Estimates, from a fitted model

Columns: ML-estimated average volume per atom [Å³]; ML-estimated room-temperature thermal conductivity [W/(cm K)]; ML-estimated Young's modulus [GPa]; ML-estimated Debye θ [kelvin]; ML-estimated enthalpy of formation from the elements [eV/at.]
Ni1 Si1 Sm1, 18.78, 0.081, 117, 290, -0.80
C2 F6 O6 S2 Zr1, 15.24, 0.0194, 17.9, 220, -1.91
Br3 Cl10 N1 S4, 27.5, 0.0081, 11.0, 140, -0.20
Cd1 Cs1 I3, 42.2, 0.00335, 17.3, 110, -1.18
Ca2Si7O16, 11.51, 0.0299, 169, 680, -3.22
Al8 Er1 Rh2, 16.71, 0.218, 184, 440, -0.64
C1 Cd2 Mo3, 15.48, 0.200, 208, 340, 0.03
Hg9K6S26Sn8, 27.0, 0.0063, 30.4, 160, -0.62
As2 Gd1 Pd2, 18.09, 0.170, 105, 240, -0.89
Ge2 Ni2 Ti1, 13.84, 0.163, 146, 360, -0.50
In1 Ir3, 15.42, 0.131, 221, 220, -0.06
C6 Co1 N6 Na1 Rb2, 18.47, 0.0154, 28.0, 240, -0.19
Ag2 Ba1 O4 Si1, 14.97, 0.0120, 68, 270, -2.09
Ge1 Li2 Se3, 23.3, 0.0230, 33.5, 230, -0.88
BaLiFeF6, 13.58, 0.0228, 60, 330, -3.26
Br9 Li12 Mn1 N6 O8 Pb8, 19.21, 0.0110, 40.3, 190, -1.22